{"formula": "ZrLiKOF₅", "sg": "Pna2₁, no. 33", "case": "at 300 K", "xc": "ML-DFT (r2SCAN)", "lattice thermal conductivity without isotope scattering [W/m-K]": 1.03}
{"formula": "Al₂RhF₉", "sg": "P321, no. 150", "case": "at 300 K", "xc": "ML-DFT (r2SCAN)", "lattice thermal conductivity without isotope scattering [W/m-K]": 11.2}